Output of a DFT surrogate for known or invented materials (not simulated directly)

Au (111) on Al-ended Ti2AlN (0001) by ML-r2SCAN+rVV10 → metal–substrate distance 2.14 Å
cubic K3AlO3 (No. 198) by ML-r2SCAN+rVV10 → estimated a_V (lowest direct gap) -4.99 eV
tetragonal BaCuGaSi2 (No. 119) by ML-r²SCAN → reflectivity at 650 nm 50.7 %
cubic Pd2SeV (No. 225) by ML-r²SCAN → mass per unit volume 8.70 g/cm^3
MnFeRh4Al2 (P4/mmm) by ML-r²SCAN → N(E_F) with SOC 0.137 per eV per atom
tetragonal Ba6Sn2TeS2O2 (No. 123) by ML-r2SCAN+rVV10 → N(E_F) 0.113 per eV per atom
Rh (111) on ZnTiO3 (0001) by ML-r2SCAN+rVV10 → metal–substrate distance 2.03 Å
Be2MnS3 (Cc) by ML-r2SCAN+rVV10 → vib. free energy (200 K) 50.9 meV per atom
monoclinic Mo2Mn4Al3C3 (No. 12) by ML-r²SCAN → magnitude of the spin polarisation of the Fermi-level density of states 0.2 %
monoclinic Ba4AlPSe2 (No. 10) by ML-r2SCAN+rVV10 → interband ε_2 at 5 eV 5.68
monoclinic Mn2NbS6 (No. 12) by ML-r2SCAN+U+rVV10 → mass per unit volume 3.77 g/cm^3
tetragonal Sr2MnPt4Sb3 (No. 115) by ML-r²SCAN → bulk resistivity × electron mean free path 24.5 ×10⁻¹⁶ Ω m²